Output of a DFT surrogate.

an ML model of a dielectric-dependent hybrid with spin–orbit coupling run on LaLuO3/PbSnO3 on CaZr0.5Hf0.5O3(001) (remark: this method failed a lab check) finished: conduction band offset ΔE_c (positive if lower in LaLuO3) = -3.42 eV
an ML model of a dielectric-dependent hybrid with spin–orbit coupling run on CaSnO3/NaSbO3 on Ba0.5Sr0.5HfO3(001) (remark: this method failed a lab check) finished: conduction band offset ΔE_c (positive if lower in CaSnO3) = -1.69 eV
an ML model of a dielectric-dependent hybrid with spin–orbit coupling run on β-AlGaO3/β-Ga2O3 on β-Al1.25In0.25Ga0.5O3(−201) (remark: this method failed a lab check) finished: conduction band offset ΔE_c (positive if lower in β-AlGaO3) = -0.85 eV
an ML model of a dielectric-dependent hybrid with spin–orbit coupling run on KTa0.5Sb0.5O3/LaGaO3 on CaZrO3(001) (remark: this method failed a lab check) finished: conduction band offset ΔE_c (positive if lower in KTa0.5Sb0.5O3) = 0.98 eV
an ML model of a dielectric-dependent hybrid with spin–orbit coupling run on β-Al1.5Ga0.5O3/β-Al0.75Ga1.25O3 on β-Al0.5Ga1.5O3(001) (remark: this method failed a lab check) finished: conduction band offset ΔE_c (positive if lower in β-Al1.5Ga0.5O3) = -0.67 eV
an ML model of a dielectric-dependent hybrid with spin–orbit coupling run on β-Al1.5In0.5O3/β-Al0.5In0.25Ga1.25O3 on β-Al0.25In0.25Ga1.5O3(001) (remark: this method failed a lab check) finished: conduction band offset ΔE_c (positive if lower in β-Al1.5In0.5O3) = -0.61 eV
an ML model of a dielectric-dependent hybrid with spin–orbit coupling run on β-Al0.25In0.25Ga1.5O3/β-Al1.25Ga0.75O3 on β-Al0.75Ga1.25O3(010) (remark: this method failed a lab check) finished: conduction band offset ΔE_c (positive if lower in β-Al0.25In0.25Ga1.5O3) = 1.41 eV
an ML model of a dielectric-dependent hybrid with spin–orbit coupling run on BiAlO3/Sr0.5Ca0.5Zr0.5Ti0.5O3 on NdGaO3(001) (remark: this method failed a lab check) finished: conduction band offset ΔE_c (positive if lower in BiAlO3) = 1.05 eV
an ML model of a dielectric-dependent hybrid with spin–orbit coupling run on PbHfO3/PbHf0.5Sn0.5O3 on LaScO3(001) (remark: this method failed a lab check) finished: conduction band offset ΔE_c (positive if lower in PbHfO3) = -0.24 eV
an ML model of a dielectric-dependent hybrid with spin–orbit coupling run on PbZrO3/LaAl0.75Y0.25O3 on SrTiO3(001) (remark: this method failed a lab check) finished: conduction band offset ΔE_c (positive if lower in PbZrO3) = 2.21 eV
an ML model of a dielectric-dependent hybrid with spin–orbit coupling run on PbZr0.75Ti0.25O3/SrSnO3 on Sr0.5Pb0.5Hf0.75Ti0.25O3(001) (remark: this method failed a lab check) finished: conduction band offset ΔE_c (positive if lower in PbZr0.75Ti0.25O3) = -0.40 eV
an ML model of a dielectric-dependent hybrid with spin–orbit coupling run on β-Al0.25In0.25Ga1.5O3/β-(Al0.75Ga0.25)2O3 on β-Al1.5In0.25Ga0.25O3(001) (remark: this method failed a lab check) finished: conduction band offset ΔE_c (positive if lower in β-Al0.25In0.25Ga1.5O3) = 1.37 eV
an ML model of a dielectric-dependent hybrid with spin–orbit coupling run on K0.5Ag0.5NbO3/PbHfO3 on PrScO3(001) (remark: this method failed a lab check) finished: conduction band offset ΔE_c (positive if lower in K0.5Ag0.5NbO3) = 1.06 eV
an ML model of a dielectric-dependent hybrid with spin–orbit coupling run on β-(Al0.75In0.25)2O3/β-Al1.25In0.25Ga0.5O3 on β-Al0.75Ga1.25O3(−201) (remark: this method failed a lab check) finished: conduction band offset ΔE_c (positive if lower in β-Al1.5In0.5O3) = -0.20 eV
an ML model of a dielectric-dependent hybrid with spin–orbit coupling run on SrSnO3/KTa0.5Nb0.5O3 on Ba0.5Pb0.5Sn0.5Ti0.5O3(001) (remark: this method failed a lab check) finished: conduction band offset ΔE_c (positive if lower in SrSnO3) = -0.53 eV
an ML model of a dielectric-dependent hybrid with spin–orbit coupling run on K0.5Ag0.5TaO3/CaSnO3 on SrTiO3(001) (remark: this method failed a lab check) finished: conduction band offset ΔE_c (positive if lower in K0.5Ag0.5TaO3) = 0.71 eV
an ML model of a dielectric-dependent hybrid with spin–orbit coupling run on SrZr0.25Ge0.75O3/Sr0.5Pb0.5TiO3 on KTaO3(001) (remark: this method failed a lab check) finished: conduction band offset ΔE_c (positive if lower in SrZr0.25Ge0.75O3) = -0.88 eV
an ML model of a dielectric-dependent hybrid with spin–orbit coupling run on Sr0.5Pb0.5Zr0.5Hf0.5O3/CaZr0.75Sn0.25O3 on BiYO3(001) (remark: this method failed a lab check) finished: conduction band offset ΔE_c (positive if lower in Sr0.5Pb0.5Zr0.5Hf0.5O3) = 0.59 eV
an ML model of a dielectric-dependent hybrid with spin–orbit coupling run on Ba0.5Pb0.5ZrO3/LaAl0.25Lu0.75O3 on Ca0.5Pb0.5Zr0.75Ti0.25O3(001) (remark: this method failed a lab check) finished: conduction band offset ΔE_c (positive if lower in Ba0.5Pb0.5ZrO3) = 2.39 eV
an ML model of a dielectric-dependent hybrid with spin–orbit coupling run on β-Al1.5In0.25Ga0.25O3/β-AlIn0.25Ga0.75O3 on β-Ga2O3(010) (remark: this method failed a lab check) finished: conduction band offset ΔE_c (positive if lower in β-Al1.5In0.25Ga0.25O3) = -0.35 eV
an ML model of a dielectric-dependent hybrid with spin–orbit coupling run on β-AlIn0.25Ga0.75O3/β-AlGaO3 on β-Al1.25Ga0.75O3(010) (remark: this method failed a lab check) finished: conduction band offset ΔE_c (positive if lower in β-AlIn0.25Ga0.75O3) = 0.58 eV
an ML model of a dielectric-dependent hybrid with spin–orbit coupling run on β-(Al0.625Ga0.375)2O3/β-(Al0.375Ga0.625)2O3 on β-AlGaO3(001) (remark: this method failed a lab check) finished: conduction band offset ΔE_c (positive if lower in β-Al1.25Ga0.75O3) = -0.51 eV
an ML model of a dielectric-dependent hybrid with spin–orbit coupling run on La0.5Y0.5InO3/Sr0.5Pb0.5SnO3 on SrTiO3(001) (remark: this method failed a lab check) finished: conduction band offset ΔE_c (positive if lower in La0.5Y0.5InO3) = -1.25 eV
an ML model of a dielectric-dependent hybrid with spin–orbit coupling run on β-AlGaO3/β-Al0.5In0.25Ga1.25O3 on β-Al0.75Ga1.25O3(010) (remark: this method failed a lab check) finished: conduction band offset ΔE_c (positive if lower in β-AlGaO3) = -0.95 eV
an ML model of a dielectric-dependent hybrid with spin–orbit coupling run on LaScO3/La0.5Y0.5LuO3 on PrScO3(001) (remark: this method failed a lab check) finished: conduction band offset ΔE_c (positive if lower in LaScO3) = 0.72 eV
an ML model of a dielectric-dependent hybrid with spin–orbit coupling run on Sr0.5Pb0.5Hf0.25Ge0.75O3/YAl0.75In0.25O3 on Sr0.5Pb0.5Hf0.25Zr0.75O3(001) (remark: this method failed a lab check) finished: conduction band offset ΔE_c (positive if lower in Sr0.5Pb0.5Hf0.25Ge0.75O3) = 2.20 eV
an ML model of a dielectric-dependent hybrid with spin–orbit coupling run on Ba0.5Sr0.5TiO3/KTaO3 on BaTiO3(001) (remark: this method failed a lab check) finished: conduction band offset ΔE_c (positive if lower in Ba0.5Sr0.5TiO3) = 0.11 eV
an ML model of a dielectric-dependent hybrid with spin–orbit coupling run on PbHf0.25Sn0.75O3/LaScO3 on HoScO3(001) (remark: this method failed a lab check) finished: conduction band offset ΔE_c (positive if lower in PbHf0.25Sn0.75O3) = 2.35 eV
an ML model of a dielectric-dependent hybrid with spin–orbit coupling run on β-Al0.75In0.25GaO3/β-Al1.25Ga0.75O3 on β-Ga2O3(001) (remark: this method failed a lab check) finished: conduction band offset ΔE_c (positive if lower in β-Al0.75In0.25GaO3) = 0.65 eV
an ML model of a dielectric-dependent hybrid with spin–orbit coupling run on La0.5Bi0.5AlO3/LaAl0.25Sc0.75O3 on NdGaO3(001) (remark: this method failed a lab check) finished: conduction band offset ΔE_c (positive if lower in La0.5Bi0.5AlO3) = 1.82 eV
an ML model of a dielectric-dependent hybrid with spin–orbit coupling run on NaTaO3/La0.5Y0.5Al0.25Sc0.75O3 on SrTiO3(001) (remark: this method failed a lab check) finished: conduction band offset ΔE_c (positive if lower in NaTaO3) = 2.36 eV
an ML model of a dielectric-dependent hybrid with spin–orbit coupling run on PbHf0.25Ti0.75O3/Ca0.5Pb0.5SnO3 on Ba0.5Sr0.5ZrO3(001) (remark: this method failed a lab check) finished: conduction band offset ΔE_c (positive if lower in PbHf0.25Ti0.75O3) = 0.36 eV